Machine-learning estimates, not calculations

Calculations on lithium at the boron position neighboring sulfur at the nitrogen position (LiB–SN) in c-BN with surrogate HSE06 hybrid DFT yield an association energy (Fermi level in the middle of the gap, positive if bound) of 1.84 eV.

With ML-HSE06 hybrid DFT, we obtain for tin at the aluminum position neighboring titanium at the lanthanum position (SnAl–TiLa) in rhombohedral LaAlO3 (remark: shallow levels aren't counted) a (0/-) charge transition level below the CBM of 0.39 eV.

Calculations on chromium interstitial migration in Si (charge state +1) with ML-r2SCAN meta-GGA yield a migration barrier of 0.73 eV.

With ML-estimated HSE06 hybrid DFT, we obtain for titanium at the yttrium position neighboring a fluorine interstitial defect (Ti_Y–F_i) in C-type Y2O3 (remark: shallow levels aren't counted) a (-/2-) charge transition level below the CBM of 0.38 eV.

Calculations on arsenic interstitial migration in GaP (charge state +1) with ML-r2SCAN meta-GGA yield a migration barrier of 0.63 eV.

Calculations on tantalum at the hafnium position neighboring tungsten at the hafnium position (TaHf–WHf) in monoclinic HfO2 (P21/c) with estimated HSE06 hybrid DFT yield an association energy (Fermi level at the host's own trapped hole's level, positive if bound) of -0.27 eV.

Calculations on aluminum at the indium position neighboring a zinc antisite on the gallium site (AlIn–ZnGa) in InGaZnO4 (P2/m) (long-range-ordered alloy) with estimated HSE06 hybrid DFT (remark: shallow levels aren't counted) yield a (0/-) charge transition level below the CBM of 2.28 eV.

Calculations on nitrogen on a lattice site neighboring zinc on a lattice site (NGe–ZnGe) in Ge with ML-estimated HSE06 hybrid DFT yield an association energy (N_Ge^{+} + Zn_Ge^{2-} -> (N_Ge–Zn_Ge)^{-}, positive if bound) of 1.41 eV.

Calculations on Ag on C's site next to S on C's site in C (Fd-3m) with ML-estimated HSE06 hybrid DFT yield an association energy (Fermi level in the middle of the gap, positive if bound) of 5.05 eV.

Calculations on indium at the hafnium position neighboring phosphorus at the silicon position (InHf–PSi) in HfSiO4 (I41/amd) with estimated HSE06 hybrid DFT yield an association energy (In_Hf^{-} + P_Si^{+} -> (In_Hf–P_Si)^{0}, positive if bound) of 0.45 eV.

Calculations on beryllium at the gallium position neighboring hafnium at the gallium position (BeGa–HfGa) in GaN with ML-HSE06 hybrid DFT yield an association energy (Be_Ga^{-} + Hf_Ga^{+} -> (Be_Ga–Hf_Ga)^{0}, positive if bound) of 0.59 eV.

With ML-HSE06 hybrid DFT, we obtain for gallium at the oxygen position neighboring indium at the zinc position (GaO–InZn) in ZnO (remark: shallow levels aren't counted) a (4+/2+) charge transition level above the VBM of 0.48 eV.